These calculated values have been blurred a little, so none is exact.

The short answer is that the approximate DFT-r2SCAN (+/-) charge transition level above the VBM for a pair made of a gallium substitutional on aluminum and a hydrogen interstitial defect (Ga(Al)–H(i)) in wurtzite AlN is about 2.7 eV.
Checked the approximate r²SCAN+rVV10 with HSE06 band edges valence band lineup (BaMoO4 measured from K3As) for BaMoO4(001)/K3As(10-11) and got -4.4 eV.
With approximate DFT-HSE06, the pair binding energy (neutral pair from neutral constituents, positive means attraction) for a pair made of a magnesium substitutional on zinc and a silicon substitutional on zinc (Mg(Zn)–Si(Zn)) in wurtzite ZnO is about -0.5 eV.
The approximate DFT-r2SCAN value of the energy at the top of the highest solute-atom jump for indium-vacancy-assisted migration of indium-site yttrium in zinc-blende InP (charge state -3) is about 0.71 eV.
For the valence band lineup (Ca2Al2O5 measured from As2Te3) of Ca2Al2O5(110)/As2Te3(100), approximate r²SCAN+rVV10 with HSE06 band edges yields about 0.2 eV.
For a pair made of a calcium substitutional on aluminum and a sulfur substitutional on nitrogen (Ca(Al)–S(N)) in wurtzite AlN, the donor ionization energy (+/0) at the approximate DFT-HSE06 level of theory is 4.50 eV.
We consider tungsten-vacancy-assisted migration of tungsten-site silicon in bcc W, for which the approximate DFT-r2SCAN Q_d is 5.2 eV.
Evaluating the W_sep for a tetragonal ZrO2(100)/HfSiO4(101) junction with approximate r²SCAN+rVV10 gives 2.34 J m⁻².
If you need the impurity segregation energy (interface minus bulk In0.5Ga0.5As) for substitutional Mn on the Ga or In site at the In0.5Ga0.5As/InP(001) heterointerface (1.43×10¹⁴ cm⁻²), approximate DFT-r2SCAN gives 0.01 eV.
If approximate DFT-r2SCAN is used for Te in place of Ge or Si at the interface of Si on Si0.75Ge0.25(001) (1.66×10¹⁴ per cm²) (remark: the alloy is an ordered stand-in), the resulting site energy when replacing silicon in the second atomic layer of Si0.75Ge0.25, with the main interface site taken as zero is 0.05 eV.
System: the InP1−xSbx (x = 0.875)–InSb heterointerface, (001) orientation, at the in-plane lattice constant of InSb (remark: a layer has next to no gap); functional: approximate HSE06+SOC; valence band lineup (InP0.125Sb0.875 measured from InSb): about -0.1 eV.
For a system consisting of a pair made of a boron substitutional on gallium and a vacant nitrogen site (B(Ga)–Va(N)) in hexagonal GaN, the approximate DFT-r2SCAN lowest calculated energy vs. the NN pair (charge +3, separation 4.54 Å) is about 1.19 eV.
For SiGe(110)/Ag2BaS2(0001), the approximate r²SCAN+rVV10 with HSE06 band edges valence band lineup (SiGe measured from Ag2BaS2) is about 1.26 eV.
Turning to CdCl2/HfS2 bilayer, the approximate r²SCAN+rVV10 with HSE06 band edges conduction band lineup (CdCl2 measured from HfS2) amounts to about 1.0 eV.
As for P migration by the interstitial mechanism in InGaZnO4 (P2/m, ordered crystalline, charge +5) (remark: In r2SCAN a form with the displaced host atom further from the guest, or the host further rearranged, lies up to 0.3 eV below the lowest compact form), the migration barrier along [0 1 0] with approximate DFT-r2SCAN comes out at 2.45 eV.
We report the approximate DFT-r2SCAN (0 0 1) in-plane migration barrier for In migration by the vacancy mechanism in Ti (P63/mmc, hcp, on Ti's site, paired with a vacancy of Ti) as 0.80 eV.
Checked the approximate DFT-r2SCAN lowest calculated energy vs. the NN pair (charge -4, separation 4.54 Å) for a pair made of a strontium substitutional on hafnium and a strontium substitutional on hafnium (Sr(Hf)–Sr(Hf)) in baddeleyite-type HfO2 and got about -0.3 eV.
